# Properties predicted by machine learning for possibly hypothetical materials

crystal & theory & remark & result \\
\hline
amorphous Si52Sr48 oxynitride with 17% N & ML-r2SCAN & a learned potential made the glass & predicted gap with tail states 3.3 eV \\
glassy S0.3Ge0.29Si0.25Ga0.16 & ML-r²SCAN+D3 & a learned potential made the glass & predicted gap without tail states 1.6 eV \\